Learned estimates of DFT results for real and hypothetical materials (not calculations):

## Nb2V4Au3C3 (space group P4/nmm)
ML-r²SCAN results
intraband plasma frequency: 3.4 eV

## tetragonal Y₆Bi₂As₃Te (space group P4/m, no. 83)
ML-r2SCAN+rVV10 results
bulk modulus K: 72 GPa